Estimates for ideal, clean interfaces

Compound	Functional	Remark	Work of separation [J/m²]
P6/mmm HfB2(11-20) on Pnma PdGe(111)	ML-r²SCAN+rVV10	-	3.33
rhombohedral Bi2Te3 (0001) grown on cubic RuS2 (100)	ML-r²SCAN+rVV10	-	0.62
hexagonal TiB2 (0001) grown on orthorhombic CaTi2O4 (010)	ML-r²SCAN+rVV10	-	4.35
cubic SiC2N4 (110) grown on orthorhombic Ag2GeO3 (001)	ML-r²SCAN+rVV10	-	0.73
cubic Cr3Si (110) grown on cubic LiGa (100)	ML-r²SCAN+rVV10	-	3.27
rhombohedral Zr3O (10-11) grown on tetragonal ZrH2 (101)	ML-r²SCAN+rVV10	-	2.37
cubic NdPt2 (100) grown on cubic Pd (110)	ML-r²SCAN+rVV10	-	3.96
rhombohedral Ni3C (01-12) grown on hexagonal Tl (10-11)	ML-r²SCAN+rVV10	-	2.38
tetragonal Ir3Si (001) grown on orthorhombic ZrGe2 (010)	ML-r²SCAN+rVV10	-	5.33
orthorhombic WTe2 (001) grown on hexagonal Cd (10-11)	ML-r²SCAN+rVV10	-	0.73
hexagonal LaCu2 (10-11) grown on hexagonal ScB2 (0001)	ML-r²SCAN+rVV10	-	4.36
hexagonal ZnS (10-10) grown on trigonal HfS2 (0001)	ML-r²SCAN+rVV10	-	0.28
tetragonal MnF2 (101) grown on rhombohedral ZnSnF6 (11-20)	ML-r²SCAN+rVV10	-	0.77
P-3m1 Sb2Te(0001) on P6/mmm SrAg5(10-10)	ML-r²SCAN+rVV10	-	1.1
P-3m1 Ag2BaS2(10-11) on F-43m BP(110)	ML-r²SCAN+rVV10	-	0.58
cubic Au (110) grown on monoclinic GdNbO4 (010)	ML-r²SCAN+rVV10	this method failed a lab check: work of separation	0.63